| Crystal | Symmetry | Method | Result |
|---|---|---|---|
| V2CePbO8 | I-4, No. 82 | ML-r2SCAN+U | high-frequency dielectric constant ε$_{∞}$ 6.49 |
| Ag$_{2}$GeSeS$_{2}$ | Cmc2$_{1}$, No. 36 | ML-HSE06, on the structure from r2SCAN | high-frequency dielectric constant (HSE06) 6.74 |
| CaZnGe$_{2}$O$_{6}$ | C2/c, No. 15 | ML-HSE06 | high-frequency dielectric constant ε$_{∞}$ 3.27 |
| calcium trifluoromethanesulfonate (CaC$_{2}$S$_{2}$O$_{6}$F$_{6}$) | R$\bar{3}$, No. 148 | ML-HSE06 | high-frequency dielectric constant ε$_{∞}$ 2.03 |
| Ca$_{3}$TeSe$_{2}$ | P$\bar{3}$m1, No. 164 | ML-r2SCAN | high-frequency dielectric constant ε$_{∞}$ (r2SCAN) 5.34 |
| Na$_{2}$Y$_{2}$ZrNb$_{2}$O$_{9}$ | P$\bar{1}$, No. 2 | ML-HSE06 | high-frequency dielectric constant ε$_{∞}$ 4.90 |
| ZnInCrS$_{4}$ | Pca2$_{1}$, No. 29 | ML-r2SCAN and r2SCAN+rVV10 | high-frequency dielectric constant ε$_{∞}$ 7.53 |
| HfBaSiO5 | C2/c, No. 15 | ML-r2SCAN | high-frequency dielectric constant ε$_{∞}$ 3.48 |
| Ba2TiSiP4 | Cmc21 | ML-r2SCAN and r2SCAN+rVV10 | high-frequency dielectric constant ε$_{∞}$ 10.2 |
| KNbTe$_{2}$ | P6$_{3}$/mmc, No. 194 | ML-r2SCAN | high-frequency dielectric constant ε$_{∞}$ (r2SCAN) 12.7 |
| Li4CaMo3O12 | I-42d | ML-r2SCAN | high-frequency dielectric constant ε$_{∞}$ (r2SCAN) 3.10 |
| Ca$_{3}$TeSe$_{6}$ | P2$_{1}$/c, No. 14 | ML-r2SCAN | high-frequency dielectric constant ε$_{∞}$ (r2SCAN) 9.6 |
| Ga$_{3}$AlTeSe$_{3}$ | Cc, No. 9 | ML-r2SCAN and r2SCAN+rVV10 | high-frequency dielectric constant ε$_{∞}$ 7.50 |
| Cu$_{2}$WS$_{6}$ | P$\bar{1}$, No. 2 | ML-r2SCAN | high-frequency dielectric constant ε$_{∞}$ (r2SCAN) 8.9 |
| AgBiNpS$_{4}$ | Imma, No. 74 | ML-r2SCAN | high-frequency dielectric constant ε$_{∞}$ (r2SCAN) 8.4 |
| C$_{4}$H$_{2}$F$_{2}$N$_{2}$O$_{3}$ | P2$_{1}$2$_{1}$2$_{1}$, No. 19 | ML-r2SCAN | high-frequency dielectric constant ε$_{∞}$ (r2SCAN) 2.43 |